Machine-learning estimates, not calculations

Q: What does estimated DFT-HSE06 give for S replacing P neighboring Fe replacing Ga in zinc blende GaP (remark: shallow levels aren't counted)?
A: The charge-state transition level (1+/0) referenced to the VBM is 0.27 eV.

Q: What does ML-estimated DFT-HSE06 give for Ge on Al's site next to Li on Al's site in alpha-Al2O3 [R-3c] (remark: shallow levels aren't counted)?
A: The charge-state transition level (0/1−) referenced to the VBM is 1.07 eV.

Task: estimate the ML-predicted DFT-HSE06 result for Si on O's site next to interstitial Co in monoclinic HfO2 [P21/c] (remark: shallow levels aren't counted).
Answer: charge-state transition level (2−/3−) referenced to the VBM 5.36 eV

Q: What does estimated DFT-HSE06 give for an interstitial H atom neighboring Sc replacing Si in zircon-type HfSiO₄ (remark: shallow levels aren't counted)?
A: The charge-state transition level (1+/0) referenced to the VBM is 0.46 eV.

Q: What does ML-DFT-HSE06 give for Y replacing W neighboring Ga replacing W in tungstenite (WS₂) [P6₃/mmc] (remark: shallow levels aren't counted)?
A: The charge-state transition level (0/1−) referenced to the VBM is 0.35 eV.

Task: estimate the ML-DFT-HSE06 result for an interstitial Cr atom neighboring In replacing Zr in monoclinic ZrO₂ (remark: shallow levels aren't counted).
Answer: charge-state transition level (2+/1+) referenced to the VBM 2.19 eV

Task: estimate the ML-estimated DFT-HSE06 result for an interstitial Li atom neighboring Lu replacing Sc in bixbyite Sc₂O₃ (remark: shallow levels aren't counted).
Answer: charge-state transition level (2+/1+) referenced to the VBM 0.07 eV

Task: estimate the surrogate DFT-HSE06 result for Sn on Al's site next to W on Al's site in wurtzite AlN [P63mc] (remark: shallow levels aren't counted).
Answer: charge-state transition level (1+/0) referenced to the VBM 3.9 eV

Task: estimate the ML-predicted DFT-HSE06 result for Nb replacing Si neighboring C replacing Si in beta-Si₃N₄ (remark: shallow levels aren't counted).
Answer: charge-state transition level (1+/0) referenced to the VBM 2.87 eV

Task: estimate the surrogate DFT-HSE06 result for Fe on Ga's site next to Zr on Ga's site in zinc-blende GaAs [F-43m] (remark: shallow levels aren't counted).
Answer: charge-state transition level (1+/0) referenced to the VBM 0.21 eV

Q: What does surrogate DFT-HSE06 give for Mg replacing Hf neighboring Hf on the O site in HfZrO₄ [Pc] (ordered alloy structure) (remark: shallow levels aren't counted)?
A: The charge-state transition level (3−/4−) referenced to the VBM is 5.35 eV.

Q: What does estimated DFT-HSE06 give for Ti replacing W neighboring Si replacing W in 2H-WSe₂ (remark: shallow levels aren't counted)?
A: The charge-state transition level (0/1−) referenced to the VBM is 0.12 eV.

Task: estimate the surrogate DFT-HSE06 result for Be on In's site next to interstitial Fe in bixbyite In2O3 [Ia-3] (remark: shallow levels aren't counted).
Answer: charge-state transition level (3+/2+) referenced to the VBM 0.55 eV

Q: What does ML-estimated DFT-HSE06 give for an interstitial Cl atom neighboring Zn replacing Ga in β-Ga₂O₃ (remark: shallow levels aren't counted)?
A: The charge-state transition level (1−/2−) referenced to the VBM is 4.03 eV.

Task: estimate the surrogate DFT-HSE06 result for S replacing O neighboring Na replacing Si in Si₂N₂O [Cmc2₁] (remark: shallow levels aren't counted).
Answer: charge-state transition level (1−/2−) referenced to the VBM 3.4 eV

Task: estimate the ML-DFT-HSE06 result for an interstitial Co atom neighboring Se replacing O in hexagonal La₂O₃ (remark: shallow levels aren't counted).
Answer: charge-state transition level (5+/4+) referenced to the VBM 1.27 eV

Q: What does ML-DFT-HSE06 give for Sb replacing C neighboring Al replacing Si in 4H-SiC (remark: shallow levels aren't counted)?
A: The charge-state transition level (1+/0) referenced to the VBM is 0.67 eV.

Task: estimate the estimated DFT-HSE06 result for S replacing O neighboring N replacing O in argutite (GeO₂) (remark: shallow levels aren't counted).
Answer: charge-state transition level (5+/4+) referenced to the VBM 0.1 eV

Task: estimate the estimated DFT-HSE06 result for Si replacing Sn neighboring Ba replacing Sn in rutile SnO₂ [P4₂/mnm] (remark: shallow levels aren't counted).
Answer: charge-state transition level (2+/1+) referenced to the VBM 0.18 eV

Task: estimate the estimated DFT-HSE06 result for Mo on La's site next to a vacancy of Al in rhombohedral LaAlO3 [R-3c] (remark: shallow levels aren't counted).
Answer: charge-state transition level (3+/2+) referenced to the VBM 0.6 eV

Task: estimate the surrogate DFT-HSE06 result for a Ga monovacancy neighboring Sc replacing In in InGaZnO₄ [P2/m] (ordered alloy structure) (remark: shallow levels aren't counted).
Answer: charge-state transition level (1+/0) referenced to the VBM 0.51 eV

Task: estimate the ML-DFT-HSE06 result for an interstitial Cu atom neighboring Nb replacing Ti in rutile TiO₂ [P4₂/mnm] (remark: shallow levels aren't counted).
Answer: charge-state transition level (4+/3+) referenced to the VBM 0.26 eV

Q: What does ML-DFT-HSE06 give for a substitutional Zn atom neighboring a substitutional Be atom in Si-I (remark: shallow levels aren't counted)?
A: The charge-state transition level (1−/2−) referenced to the VBM is 0.58 eV.

Q: What does ML-estimated DFT-HSE06 give for an interstitial Mn atom neighboring an interstitial Cr atom in zincite (ZnO) (remark: shallow levels aren't counted)?
A: The charge-state transition level (2+/1+) referenced to the VBM is 1.53 eV.

Q: What does estimated DFT-HSE06 give for Ta replacing Zn neighboring La replacing Zn in zinc blende ZnSe (remark: shallow levels aren't counted)?
A: The charge-state transition level (2+/1+) referenced to the VBM is 1.88 eV.

Q: What does ML-DFT-HSE06 give for a Te monovacancy neighboring Br replacing Te in zinc blende CdTe (remark: shallow levels aren't counted)?
A: The charge-state transition level (3+/1+) referenced to the VBM is 0.81 eV.

Task: estimate the ML-DFT-HSE06 result for Re replacing Al neighboring Ga replacing Al in B3 AlAs (remark: shallow levels aren't counted).
Answer: charge-state transition level (1+/0) referenced to the VBM 1.01 eV

Q: What does ML-predicted DFT-HSE06 give for S on N's site next to interstitial Fe in BN [F-43m] (remark: shallow levels aren't counted)?
A: The charge-state transition level (2+/1+) referenced to the VBM is 2.95 eV.

Q: What does surrogate DFT-HSE06 give for P replacing Si neighboring Ge replacing Si in α-quartz SiO₂ (remark: shallow levels aren't counted)?
A: The charge-state transition level (1+/1−) referenced to the VBM is 5.52 eV.

Task: estimate the ML-DFT-HSE06 result for an interstitial Mn atom neighboring B replacing Ge in zinc blende SiGe [F-43m] (ordered alloy structure) (remark: shallow levels aren't counted).
Answer: charge-state transition level (1+/0) referenced to the VBM 0.54 eV

Task: estimate the ML-predicted DFT-HSE06 result for an interstitial vanadium atom neighboring Mg replacing Y in bixbyite Y₂O₃ (remark: shallow levels aren't counted).
Answer: charge-state transition level (0/1−) referenced to the VBM 4.93 eV

Task: estimate the ML-predicted DFT-HSE06 result for a Ga monovacancy neighboring Ta replacing Ga in hexagonal GaN (remark: shallow levels aren't counted).
Answer: charge-state transition level (0/1−) referenced to the VBM 1.52 eV